the TiZn2/4H-SiC(000-1) contact was studied in ML-r2SCAN meta-GGA, where its interfacial energy equals 1.18 J/m².

Within ML-r2SCAN meta-GGA, the VGe2/3C-SiC(110) contact is found to have an interfacial energy of 2.41 J/m².

the RuO2/Si(111) contact, with Ca segregated at the interface was studied in ML-r2SCAN meta-GGA, where its interfacial energy equals -4.72 J/m².

the LaOs2/InGaP2(001) contact was studied in ML-r2SCAN meta-GGA, where its interfacial energy equals -1.48 J/m².